compound; theory; remark; result
cubic Lu2Ti2O7(100)/hexagonal ScAl3C3(10-14) stack, fit 2; ML-r2SCAN+rVV10 with HSE06 band edges; -; valence-band offset (Lu2Ti2O7 minus ScAl3C3) -3.39 eV
cubic CsHgF3(100)/cubic RbCl(100) stack; ML-r2SCAN+rVV10 with HSE06 band edges; -; valence-band offset (CsHgF3 minus RbCl) 0.79 eV
trigonal BaSb2O6(11-20)/cubic GaAs(111)B stack; ML-r2SCAN+rVV10 with HSE06 band edges; -; valence-band offset (BaSb2O6 minus GaAs) -3.54 eV
P212121 BaSiO3(001) on P4/nmm WO3(001); ML-r2SCAN+rVV10 with HSE06 band edges; -; valence-band offset (BaSiO3 minus WO3) 0.75 eV
P21 Te2O5(001) on C2/c CaAl4O7(100), fit 2; ML-r2SCAN+rVV10 with HSE06 band edges; -; valence-band offset (Te2O5 minus CaAl4O7) -0.55 eV
tetragonal Ba3In2O6(001)/cation-ordered rock-salt Li3NbO4(100) stack; ML-r2SCAN+rVV10 with HSE06 band edges; -; valence-band offset (Ba3In2O6 minus Li3NbO4) 0.94 eV
P-3m1 CaMg2As2(0001) on Fm-3m PbTe(100); ML-r2SCAN+rVV10 with HSE06 band edges; -; valence-band offset (CaMg2As2 minus PbTe) 0.28 eV
cubic ScPdSb(100)/cubic BeS(111)B stack; ML-r2SCAN+rVV10 with HSE06 band edges; -; valence-band offset (ScPdSb minus BeS) 2.70 eV
rhombohedral Al2O3(0001)/hexagonal Sc2O2S(0001) stack; ML-r2SCAN+rVV10 with HSE06 band edges; -; valence-band offset (Al2O3 minus Sc2O2S) -1.55 eV
orthorhombic YF3(010)/cubic C(100) stack; ML-r2SCAN+rVV10 with HSE06 band edges; -; valence-band offset (YF3 minus C) -4.25 eV
rhombohedral BaTiO3(11-20)/rhombohedral RbPrSe2(10-14) stack; ML-r2SCAN+rVV10 with HSE06 band edges; 4f levels left out; valence-band offset (BaTiO3 minus RbPrSe2) -2.54 eV
orthorhombic SrHfO3(010)/orthorhombic SrCaGe(001) stack; ML-r2SCAN+rVV10 with HSE06 band edges; -; valence-band offset (SrHfO3 minus SrCaGe) -4.47 eV